Surrogate-model predictions

Calculations on cubic AlAs(110) covered by B2 ThTe(110) with ML-r2SCAN+rVV10 (remark: this method failed a lab check: work of separation) yield a work of interfacial separation of 1.41 J/m².

Calculations on cubic LiBr(100) covered by stannite-type Ag$_{2}$ZnSnS$_{4}$(001) with ML-r2SCAN+rVV10 yield a work of interfacial separation of 0.45 J/m².

Calculations on cubic BaF$_{2}$(111) covered by hexagonal Hf$_{5}$Si$_{3}$(0001) with ML-r2SCAN+rVV10 (remark: this method failed a lab check: work of separation) yield a work of interfacial separation of 1.56 J/m².

With ML-r2SCAN+rVV10, we obtain for orthorhombic CdP$_{2}$(100) covered by B1 LuN(100) a work of interfacial separation of 0.74 J/m².